Surrogate-model predictions

- YSi2(11-20) (P6/mmm)/YGe(001) (Cmcm): ML-predicted r2SCAN+rVV10 work of separation 1.5 J/m²
- TiRu(110) (Pm-3m)/IrO2(101) (P42/mnm): ML-predicted r2SCAN+rVV10 work of separation 5 J/m²
- GeAsSe(001) (Pnna)/BN(100) (F-43m): ML-predicted r2SCAN+rVV10 work of separation 0.5 J/m²
- P63/mmc Ru(10-10) on Pm-3m NiAl(110): ML-predicted r2SCAN+rVV10 work of separation 4.3 J/m²
- YbSi2(10-11) (P6/mmm)/SrHg(111) (Pm-3m): ML-predicted r2SCAN+rVV10 work of separation 1.2 J/m²
- Cmcm ZrSi(010) on Pm-3m VRh3(111): ML-predicted r2SCAN+rVV10 work of separation 4.4 J/m²
- P6/mmm YCo5(10-10) on Cmcm NbB(001): ML-predicted r2SCAN+rVV10 work of separation 5 J/m²
- NdHg(110) (Pm-3m)/Er2O2Se(0001) (P-3m1): ML-predicted r2SCAN+rVV10 (remark: this method failed a lab check: work of separation) work of separation 1.6 J/m²
- I4/mcm KN3(112) on Fm-3m Ar(100): ML-predicted r2SCAN+rVV10 work of separation 0.1 J/m²
- YZn(111) (Pm-3m)/MnTiO3(0001) (R-3): ML-predicted r2SCAN+rVV10 (remark: this method failed a lab check: work of separation) work of separation 2.9 J/m²
- ThSe(100) (Fm-3m)/MgCu2(110) (Fd-3m): ML-predicted r2SCAN+rVV10 work of separation 1.8 J/m²
- ZrRu(111) (Pm-3m)/BaCl2(001) (Pnma): ML-predicted r2SCAN+rVV10 (remark: this method failed a lab check: work of separation) work of separation 1.1 J/m²
- HfMo2(110) (Fd-3m)/TiRu(110) (Pm-3m): ML-predicted r2SCAN+rVV10 work of separation 5.1 J/m²
- LaMg(110) (Pm-3m)/ScPt(110) (Pm-3m): ML-predicted r2SCAN+rVV10 work of separation 2 J/m²
- TiN(110) (rock salt type) covered by Pb(111): ML-predicted r2SCAN+rVV10 (remark: this method has passed no lab check, and failed one on pairs that react) work of separation 1.6 J/m²
- Pd2B(110) (Pnnm)/NiSi(011) (Pnma): ML-predicted r2SCAN+rVV10 work of separation 2.6 J/m²
- Hf3Ge(110) (P42/n)/ZnGa2S4(100) (I-4): ML-predicted r2SCAN+rVV10 (remark: this method failed a lab check: work of separation) work of separation 2.6 J/m²
- Ta2Ni(110) (I4/mcm)/CuAlS2(101) (I-42d): ML-predicted r2SCAN+rVV10 (remark: this method failed a lab check: work of separation) work of separation 2.8 J/m²
- MnIr(112) (P4/mmm)/ScB12(110) (Fm-3m): ML-predicted r2SCAN+rVV10 work of separation 4.6 J/m²
- Nb2C(100) (Pnma)/HfO2(110) (Pca21): ML-predicted r2SCAN+rVV10 (remark: this method failed a lab check: work of separation) work of separation 3.4 J/m²
- NdCd(100) (Pm-3m)/Mg2Ge(111) (Fm-3m): ML-predicted r2SCAN+rVV10 (remark: this method failed a lab check: work of separation) work of separation 1.5 J/m²
- Ca2Ge(001) (Pnma)/AlN(10-10) (P63mc): ML-predicted r2SCAN+rVV10 work of separation 1.6 J/m²
- TaAs(101) (I41md)/Sn(100) (I41/amd): ML-predicted r2SCAN+rVV10 work of separation 1.8 J/m²
- CdS(11-20) (P63mc)/BeS(100) (F-43m): ML-predicted r2SCAN+rVV10 work of separation 1.2 J/m²
- PtIn2(111) (Fm-3m)/Na2Te(111) (Fm-3m): ML-predicted r2SCAN+rVV10 (remark: this method failed a lab check: work of separation) work of separation 0.5 J/m²
- Nb3Se4(11-20) (P63/m)/W(100) (Pm-3n): ML-predicted r2SCAN+rVV10 work of separation 2.6 J/m²
- SrPd2(110) (Fd-3m)/B13C2(01-12) (R-3m): ML-predicted r2SCAN+rVV10 work of separation 3 J/m²
- CdSe(10-10) (P63mc)/Ag2GeS3(100) (Cmc21): ML-predicted r2SCAN+rVV10 work of separation 0.4 J/m²
- Pm-3m TiIr3(100) on I41/a CaWO4(001): ML-predicted r2SCAN+rVV10 (remark: this method failed a lab check: work of separation) work of separation 1.9 J/m²
- TiGa3(101) (I4/mmm)/Mo2GaC(0001) (P63/mmc): ML-predicted r2SCAN+rVV10 work of separation 4.2 J/m²
- YB4(001) (P4/mbm)/Nb3Al2C(100) (P4132): ML-predicted r2SCAN+rVV10 work of separation 4.1 J/m²
- YNiBi(100) (F-43m)/SrTe(100) (Fm-3m): ML-predicted r2SCAN+rVV10 work of separation 1.3 J/m²